Machine-learning estimates, not calculations

According to ML-r2SCAN+rVV10, Fm-3m Co(110) on Pnma SrY2O4(100) (remark: this method failed a lab check: work of separation) has a work of separation of 1.09 J/m². According to ML-r2SCAN+rVV10, cubic ZrO₂(111) on top of RbNdS₂(0001) has a work of separation of 0.2 J/m². At the ML-r2SCAN+rVV10 level, PrMg(110) on top of Cu₃TaSe₄(100) (remark: this method failed a lab check: work of separation) shows a work of separation of 1.55 J/m². At the ML-r2SCAN+rVV10 level, the Y₂Si₂O₇(111)–Ce(001) interface (remark: this method failed a lab check: a work of adhesion's change between two substrates) shows a work of separation of 1.39 J/m².